# Values estimated by a neural network (not simulated directly)

ML-r2SCAN meta-GGA gives tetragonal As3GaIr4La2 (space group P-4m2, no. 115) an estimated energy band gap of 0.00 eV.
ML-r2SCAN meta-GGA gives amorphous Si48Sr44Ti8 oxide (remark: a learned potential made the glass) an estimated bandgap with tail states of 3.53 eV.